Within an ML model of a dielectric-dependent hybrid + spin-orbit coupling, Ca0.5Pb0.5SnO3/PbHf0.75Ti0.25O3 on SrTiO3(001) (remark: this method failed a lab check) is found to have a barrier height for electrons going from Ca0.5Pb0.5SnO3 to PbHf0.75Ti0.25O3 of -0.39 eV.
Within an ML model of a learned potential, GeAsTeSe glass (atomic ratio Ge:As:Te:Se = 13:37:10:40) is found to have a density (d) of 4.40 g cm⁻³.
a film of Sn(100) on Hf-ended SrHfO3(010) was studied in ML-r²SCAN+rVV10 with HSE06 band edges, where its E_c − E_F at the interface equals 2.28 eV.
amorphous Ti74U26 oxynitride with 43% N was studied in ML-r²SCAN+rVV10 (remark: a learned potential made the glass), where its elastic modulus equals 144 GPa.